The numbers that follow are not calculations or measurements: all are machine-learned estimates of what the specified method would give. Some random noise has been added.

For the full dissociation energy (cost of separating the cluster into a vacancy and individual dopants, all neutral) for the dopant-decorated vacancy Al2Bi2V in silicon, the surrogate HSE06 value is 6.0 eV.
Surrogate HSE06 puts the interstitial binding energy (relative to the existing neutral cluster and a distant neutral interstitial, positive if bound) for the complex formed when Sc at an interstitial site joins the BeV cluster in silicon at 4.0 eV.
According to surrogate HSE06, the association energy (energy released on pairing, with all species neutral) for the W-on-Si substitution paired with the Mo interstitial at nearest-neighbour distance in silicon equals about 2.21 eV.
In the surrogate HSE06 description of the complex formed when an interstitial Co atom joins the vacancy-centred Al2V cluster in germanium, the interstitial binding energy (relative to the existing neutral cluster and a distant neutral interstitial, positive if bound) is 2.7 eV.
In surrogate HSE06, the neutral-pair binding energy (positive when the pair is more stable than its separate neutral parts) associated with a defect pair in SiGe with an interstitial Cu atom next to Sn on the Ge sublattice is 0.3 eV.
When one Au atom in an interstitial position bound to a vacancy whose nearest neighbours include two B in Si is treated with surrogate HSE06, the interstitial detachment energy (cost of moving the added interstitial far from the cluster, all species neutral) is 5.2 eV.
This section concerns the F_i defect held at the vacancy-dopant cluster Bi3V in Si (Fd-3m) (remark: all defects neutral), whose incremental interstitial binding energy in surrogate HSE06 is 2.5 eV.
The value we adopt for the surrogate HSE06 pair binding strength (energy by which the neutral pair lies below its separate neutral constituents) of Si (Fd-3m) containing an extra Ag atom between lattice sites and interstitial Hf as nearest neighbours is about 0.68 eV.
